The numbers that follow are not calculations or measurements: all are machine-learned estimates of what the specified method would give. Some random noise has been added.

For a system consisting of the PtGe2/Si(100) heterointerface hosting one nitrogen atom in place of a host Si atom (remark: an idealized interface), the surrogate r²SCAN best-site segregation energy (interface minus semiconductor interior) is -2.1 eV.
For substitutional antimony at the interface between TiSi2 and Ge(100) (remark: an idealized interface), the bulk-to-interface segregation energy at the surrogate r²SCAN level of theory is -1.2 eV.
The entry for an extra chlorine atom between lattice sites at an interface site in the Ir/Si(111) stack (remark: an idealized interface) records the surrogate r²SCAN bulk-to-interface segregation energy as -3.2 eV.
Q: What is the surrogate r²SCAN interfacial segregation energy (energy at the preferred interface site, taking the semiconductor interior as zero) for one aluminum atom in an interstitial position located at the Si(110)/TaPt3 boundary (remark: an idealized interface)? A: -3.45 eV.
In the surrogate r²SCAN description of zinc substituting for Ge in the interfacial region of Ni2Si (Co2Si type)/Ge(111) (remark: an idealized interface), the bulk-to-interface transfer energy (dopant energy at the best interface site minus that in the semiconductor) is -0.9 eV.
If you need the bulk-to-interface transfer energy (dopant energy at the best interface site minus that in the semiconductor) for substitutional nitrogen sitting between the V3Pt film and the Ge(110) surface (remark: an idealized interface), surrogate r²SCAN gives -2.4 eV.
For the Zn_Si substitutional defect located at the Si(100)/TaRh3 boundary (remark: an idealized interface), surrogate r²SCAN gives the minimum segregation energy (interface minus semiconductor interior, at the most favourable site) as -2.1 eV.
We consider an interstitial boron atom located at the Ge(100)/Zr2Ag (relaxed from COD 1509570) boundary (remark: an idealized interface), for which the surrogate r²SCAN segregation energy per dopant atom is -3.96 eV.
The solute segregation energy (energy with the dopant at its preferred interface site less that with it in the semiconductor) obtained with surrogate r²SCAN for an interstitial chromium atom at the boundary between Si(100) and a film of Al2Mg2O5 (remark: an idealized interface; a learned potential made the glass) is 0.2 eV.
The predicted segregation energy per dopant atom for germanium occupying one Si site at the boundary between Si(110) and a film of Gd3Si5 (remark: an idealized interface), using surrogate r²SCAN, is -0.18 eV.
For HfO1.22N0.52 on SiGe(100) with an interstitial ruthenium atom at the interface (remark: an idealized interface; a learned potential made the glass), the segregation energy (energy change on moving the dopant from inside the semiconductor to its most stable interface site) expected from surrogate r²SCAN is about -0.8 eV.
According to surrogate r²SCAN, the best-site segregation energy for the tellurium-on-Ge substitution where LaGe (relaxed from COD 7222537) meets Ge(100) (remark: an idealized interface) equals about -2.9 eV.
With exchange and correlation described by surrogate r²SCAN, the dopant segregation energy for the Zr5Ge3/Si(100) heterointerface hosting boron at a site normally held by Si (remark: an idealized interface) is -0.9 eV.
Note on substitutional gallium on the Si site sitting between the YGe film and the Si(111) surface (remark: an idealized interface): solute segregation energy (energy with the dopant at its preferred interface site less that with it in the semiconductor) with surrogate r²SCAN is about -1.45 eV.
